Surrogate-model predictions

Compound, Theory, Remark, Result
Tl(0001) coating on ZrC(110), ML-r2SCAN+rVV10, "this method has passed no lab check, and failed one on pairs that react", work of interfacial separation per unit area 1.83 J/m^2
Pa-3 CuS2(110) on Pnma CsPbBr3(010), ML-r2SCAN+rVV10, this method failed a lab check: work of separation, interface separation energy 0.32 J/m^2
YCo5(0001) with a hexagonal C(0001) overlayer, ML-r2SCAN+rVV10, -, interface separation energy 1.13 J/m^2
NdScO3(100) with a Ta2B(001) overlayer, ML-r2SCAN+rVV10, this method failed a lab check: work of separation, interface separation energy 2.27 J/m^2
F-43m ZnTe(110) on P-4m2 CdZnTe2(112) [zincblende (110)], ML-r2SCAN+rVV10, -, interface separation energy 0.85 J/m^2
Pnma NiGe(001) on P63/m Nb3S4(11-20), ML-r2SCAN+rVV10, -, interface separation energy 1.46 J/m^2
CdZnTe2(100) [zincblende (110)] with a CaBr2(010) overlayer, ML-r2SCAN+rVV10, -, interface separation energy 0.64 J/m^2
NbIr3(110) with a Pd4Se(001) overlayer, ML-r2SCAN+rVV10, -, interface separation energy 4.85 J/m^2
Fd-3m LaNi2(100) on Fm-3m Ni(111), ML-r2SCAN+rVV10, -, interface separation energy 3.48 J/m^2
Sb(0001) coating on KTaO3(110), ML-r2SCAN+rVV10, this method failed a lab check: a work of adhesion's change between two substrates, work of interfacial separation per unit area 0.29 J/m^2
HfO2(010) [Pbca] with an Y4C5(110) overlayer, ML-r2SCAN+rVV10, this method failed a lab check: work of separation, interface separation energy 1.93 J/m^2
Ni3P(101) with a Nb3B2(110) overlayer, ML-r2SCAN+rVV10, -, interface separation energy 4.51 J/m^2
Cmcm HfGe2(001) on P6/mmm YSi2(11-20), ML-r2SCAN+rVV10, -, interface separation energy 1.6 J/m^2
Ta2Si(101) with a Co2FeAl(100) overlayer, ML-r2SCAN+rVV10, -, interface separation energy 4.39 J/m^2
P63/mmc Hf3Al3C5(0001) on Pm-3m TaIr3(111), ML-r2SCAN+rVV10, -, interface separation energy 4.8 J/m^2
NbC(100) with a Ti3AlC2(0001) overlayer, ML-r2SCAN+rVV10, -, interface separation energy 3.88 J/m^2
Nb2Se9(001) with a NbAu2(11-20) overlayer, ML-r2SCAN+rVV10, this method failed a lab check: work of separation, interface separation energy 1.78 J/m^2
Pm-3m SrHg(110) on Pnnm CrB4(100), ML-r2SCAN+rVV10, -, interface separation energy 2.78 J/m^2
P(010) with a Nb2Se(001) overlayer, ML-r2SCAN+rVV10, this method failed a lab check: work of separation, interface separation energy 0.81 J/m^2
Pt2Si(100) with an ErMg(110) overlayer, ML-r2SCAN+rVV10, -, interface separation energy 3.63 J/m^2
MgGeP2(110) with a MoP(0001) overlayer, ML-r2SCAN+rVV10, this method failed a lab check: work of separation, interface separation energy 3.64 J/m^2
PbS(100) with a cubic CsPbBr3(100) overlayer, ML-r2SCAN+rVV10, -, interface separation energy 0.51 J/m^2
Ge(100) with a HfGe2(010) overlayer, ML-r2SCAN+rVV10, this method failed a lab check: work of separation, interface separation energy 1.79 J/m^2
TiO2(100) [P42/mnm] with a Rb2PtS2(011) overlayer, ML-r2SCAN+rVV10, -, interface separation energy 0.52 J/m^2
GaSb(110) with a WN(10-12) overlayer, ML-r2SCAN+rVV10, this method failed a lab check: work of separation, interface separation energy 2.29 J/m^2
LaSeF(10-10) with a cubic SrZrO3(100) overlayer, ML-r2SCAN+rVV10, -, interface separation energy 1.21 J/m^2
I4/mmm Pt2Si(112) on Fm-3m PrH2(111), ML-r2SCAN+rVV10, -, interface separation energy 2.35 J/m^2
Pd3S(111) with a Ta(100) overlayer, ML-r2SCAN+rVV10, -, interface separation energy 5.16 J/m^2
Sr3Ti2O7(001) with a CuBr(110) overlayer, ML-r2SCAN+rVV10, -, interface separation energy 0.57 J/m^2
CaMg2As2(0001) with a Bi(01-12) overlayer, ML-r2SCAN+rVV10, this method failed a lab check: work of separation, interface separation energy 0.51 J/m^2
NbSe3(10-1) with a Zr2Se(100) overlayer, ML-r2SCAN+rVV10, -, interface separation energy 1.65 J/m^2
In(101) with a PtCoO2(0001) overlayer, ML-r2SCAN+rVV10, -, interface separation energy 4.25 J/m^2